Machine-learning estimates, not calculations

estimated HSE06 predicts that the nearest-neighbour pair of the Be-on-W substitution and a single P atom replacing Se in 2H-WSe2 (P63/mmc) (remark: shallow levels aren't counted) has an energy of the +1/0 transition above the valence band top of 0.03 eV.

ML-predicted HSE06 gives the first-neighbour pair formed by one Sc atom in place of a host Ga atom and a single Cr interstitial in hexagonal GaN (remark: shallow levels aren't counted) a +3/+2 thermodynamic level (from VBM) of 0.56 eV.